Estimates from a network trained on simulations.

Formula  Method  Remark  Electron barrier [eV]
Ni(111)/1L GeS junction  ML-r²SCAN+rVV10 with HSE06 band edges  this method failed a lab check  0.93
monolayer MoSSe (Se side down) on In(101)  ML-r²SCAN+rVV10 with HSE06 band edges  this method failed a lab check  0.55
Ir(100)/1L ZrSe$_{2}$ junction  ML-r²SCAN+rVV10 with HSE06 band edges  this method failed a lab check  0.50
Ta(100)/1L h-BN junction  ML-r²SCAN+rVV10 with HSE06 band edges  this method failed a lab check  1.68
monolayer arsenene on ZrN(100)  ML-r²SCAN+rVV10 with HSE06 band edges  this method failed a lab check  0.31
Ti$_{2}$CCl$_{2}$/1L GaSe junction  ML-r²SCAN+rVV10 with HSE06 band edges  this method failed a lab check  1.36
CuZn(110)/1L PtTe$_{2}$ junction  ML-r²SCAN+rVV10 with HSE06 band edges  this method failed a lab check  0.75
WSi$_{2}$(110)/1L MoSSe (S side down) junction  ML-r²SCAN+rVV10 with HSE06 band edges  this method failed a lab check  0.44